Formula	Space group	Functional	Reciprocal dispersive power
GdTeO$_{3}$F	P2$_{1}$/m	ML-r²SCAN shifted to the HSE06 gap	32
strontium gallium zirconium oxide SrGa$_{2}$ZrO$_{6}$	C2/c	ML-r²SCAN shifted to the HSE06 gap	42
lithium lanthanum copper fluoride LiLa$_{8}$Cu$_{7}$F$_{46}$	Fm$\bar{3}$m	ML-r²SCAN shifted to the HSE06 gap	11
K6H4O	Cmcm	ML-r²SCAN shifted to the HSE06 gap	16
samarium orthoantimonate	P2/c	ML-r²SCAN shifted to the HSE06 gap	41
francium manganese zirconium fluoride FrMnZrF$_{7}$	Cmcm	ML-r²SCAN+U shifted to the HSE06 gap	71
K4NaI5	R-3m	ML-r²SCAN+rVV10 shifted to the HSE06 gap	27
RbPbLaBr6	P-31c	ML-r²SCAN+rVV10 shifted to the HSE06 gap	26
C$_{4}$H$_{13}$Na$_{5}$O$_{16}$P$_{2}$	C2/c	ML-r²SCAN+rVV10 shifted to the HSE06 gap	71
MgSnO$_{4}$B	Cc	ML-r²SCAN+U shifted to the HSE06 gap	19
manganese lead vanadium fluoride MnPbVF$_{6}$	P$\bar{3}$1c	ML-r²SCAN+U shifted to the HSE06 gap	35
barium perrhenate	C2/m	ML-r²SCAN shifted to the HSE06 gap	31
FeKP$_{4}$O$_{12}$	C2/m	ML-r²SCAN+U shifted to the HSE06 gap	37
BaCoP$_{2}$O$_{8}$	R$\bar{3}$	ML-r²SCAN+U shifted to the HSE06 gap	6.0
CsBr$_{3}$O$_{12}$Se$_{2}$	Pc	ML-r²SCAN shifted to the HSE06 gap	28
barium scandium platinum oxide BaSc$_{2}$PtO$_{5}$	C2	ML-r²SCAN shifted to the HSE06 gap	24
mercury manganese bromide HgMn$_{3}$Br$_{8}$	R$\bar{3}$m	ML-r²SCAN+U+rVV10 shifted to the HSE06 gap	20
AgYLiBr$_{2}$Cl$_{3}$	I4/m	ML-r²SCAN+rVV10 shifted to the HSE06 gap	31
InSiCN	P3m1	ML-r²SCAN shifted to the HSE06 gap	16
cesium protactinium vanadium oxide Cs$_{2}$PaVO$_{6}$	P4mm	ML-r²SCAN shifted to the HSE06 gap	26
V$_{4}$Zr$_{2}$MgCaO$_{16}$	C2/m	ML-r²SCAN shifted to the HSE06 gap	24
ordered Na$_{0.5}$Li$_{1.5}$HfUO$_{6}$	R3	ML-r²SCAN shifted to the HSE06 gap	27
Cs$_{2}$PtC$_{4}$N$_{4}$Cl$_{2}$	P2$_{1}$/c	ML-r²SCAN shifted to the HSE06 gap	27
Ca2MgSe3	Immm	ML-r²SCAN shifted to the HSE06 gap	15